# Neural-network predictions for known or invented materials (not calculations)

TiSe/CdTe(001) Schottky junction
functional: ML-r²SCAN
specific interfacial energy: 0.42 J m-2

CuGaGeP3 in P-1
functional: ML-r2SCAN+rVV10
formation enthalpy: -0.19 eV/atom

SiO(IO3)2 in Cmc21
functional: ML-r2SCAN and r2SCAN+rVV10
ε_inf: 3.82

BaMgCdSe3 (barium magnesium cadmium selenide) in Cmcm
functional: ML-HSE06
predicted E_gap: 2.56 eV

amorphous AlBN2 on GaN
functional: ML-r2SCAN with hybrid band edges
remark: a learned potential made the glass; this method failed a lab check
electron barrier height: 1.93 eV

SrMoO4(112) covered by Co(0001)
functional: ML-r2SCAN+rVV10
remark: this method failed a lab check
interface separation energy: 0.88 J m-2

(105)-oriented intermetallic RbPtIn3 surface in I4mm
functional: ML-r²SCAN
surface formation energy: 0.53 J m-2

Ga–B–H glass (49 at.% Ga, 29 at.% B and 22 at.% H, 2.258 g/cc)
functional: ML-r²SCAN
remark: a learned potential made the glass
static dielectric constant: 17.3

PIO5 in Cc, Se on P's site
functional: an ML model of the study of a defect (r2SCAN, against HSE06's band edges, with one trapped carrier's self-interaction removed)
remark: further charges may be stable
defect formation energy at mid-gap under the most favorable growth conditions: 1.14 eV

a-Hf0.7Al0.3O1.85–SiGe interface
functional: ML-r2SCAN with hybrid band edges
remark: a learned potential made the glass; this method failed a lab check
electron barrier height: 2.14 eV

Sn0.6Si0.27Ga0.13Ox glass
functional: ML-r2SCAN+rVV10
remark: a learned potential made the glass
material density: 5.20 g cm⁻³

Zr–Ba–O glass (45 at.% Zr, 41 at.% Ba and 14 at.% O, 2.589 g/cc)
functional: ML-r2SCAN+rVV10
remark: a learned potential made the glass
formation energy: -0.43 eV/atom

(110)-oriented Si3C2 surface in I41/amd
functional: ML-r2SCAN+rVV10
surface formation energy: 1.90 J m-2

PrGdZrTiO7 in C2/c
functional: ML-r2SCAN+rVV10
formation enthalpy: -3.71 eV/atom

Y2NiB10 in Pbam
functional: ML-r²SCAN
shear modulus G: 135 GPa

a-Zr0.9Al0.1O1.95–GaSb interface
functional: ML-r2SCAN with hybrid band edges
remark: a learned potential made the glass; this method failed a lab check
electron barrier height: 1.81 eV